Output of a DFT surrogate (not first-principles results).

tetragonal NbAs(001) on a tetragonal PbClF(001) substrate, lattice match 2 by ML-r2SCAN+rVV10 with HSE06 band edges (remark: this method failed a lab check) => n-type Schottky barrier 1.1 eV
full-Heusler Co₂MnSn(110) on a B3 AlSb(110) substrate by ML-r2SCAN+rVV10 with HSE06 band edges (remark: this method failed a lab check) => n-type Schottky barrier 0.8 eV
hexagonal WC(101̄0) on a palmierite-type Ba₃V₂O₈(0001) substrate by ML-r2SCAN+rVV10 with HSE06 band edges (remark: this method failed a lab check) => n-type Schottky barrier 4.2 eV
hexagonal Ho(101̄0) on a zinc-blende BN(110) substrate by ML-r2SCAN+rVV10 with HSE06 band edges (remark: this method failed a lab check; 4f levels left out) => n-type Schottky barrier 2.8 eV
B2 HoHg(110) on a monoclinic InTaO₄(010) substrate by ML-r2SCAN+rVV10 with HSE06 band edges (remark: this method failed a lab check; 4f levels left out) => n-type Schottky barrier 1.0 eV
P6/mmm TaB2(10-12) on Fm-3m AgCl(100) by ML-r2SCAN+rVV10 with HSE06 band edges (remark: this method failed a lab check) => n-type Schottky barrier 0.6 eV
face-centered cubic Al(110) on a cubic HgF₂(110) substrate by ML-r2SCAN+rVV10 with HSE06 band edges (remark: this method failed a lab check) => n-type Schottky barrier -0.3 eV
cubic Nb₃Pt(110) on a tetragonal AlInAs₂(100) [zincblende (110)] substrate by ML-r2SCAN+rVV10 with HSE06 band edges (remark: this method failed a lab check) => n-type Schottky barrier 0.6 eV
P63/mmc Ti(10-10) on R-3m Ba3V2O8(0001) by ML-r2SCAN+rVV10 with HSE06 band edges (remark: this method failed a lab check) => n-type Schottky barrier 0.5 eV
P63/mmc NbSe2(0001) on Pmn21 Ag3SbSe4(110) by ML-r2SCAN+rVV10 with HSE06 band edges (remark: this method failed a lab check) => n-type Schottky barrier 0.3 eV
cubic Laves phase LuIr₂(111) on a cubic GaN(110) substrate by ML-r2SCAN+rVV10 with HSE06 band edges (remark: this method failed a lab check) => n-type Schottky barrier 1.0 eV
rutile-type IrO₂(101) on a SiO₂(110) (I4̄2d) substrate by ML-r2SCAN+rVV10 with HSE06 band edges (remark: this method failed a lab check) => n-type Schottky barrier 4.2 eV
body-centered cubic Mo(100) on a cubic SnSe(100) substrate by ML-r2SCAN+rVV10 with HSE06 band edges (remark: this method failed a lab check) => n-type Schottky barrier 0.3 eV
cubic TiIr₃(110) on a cubic Si(100) substrate by ML-r2SCAN+rVV10 with HSE06 band edges (remark: this method failed a lab check) => n-type Schottky barrier 0.6 eV
face-centered cubic Au(100) on a rhombohedral BaNiF₆(112̄0) substrate by ML-r2SCAN+rVV10 with HSE06 band edges (remark: this method failed a lab check) => n-type Schottky barrier 0.5 eV
Fm-3m Au(111) on Pnma CaSc2O4(001) by ML-r2SCAN+rVV10 with HSE06 band edges (remark: this method failed a lab check) => n-type Schottky barrier 2.6 eV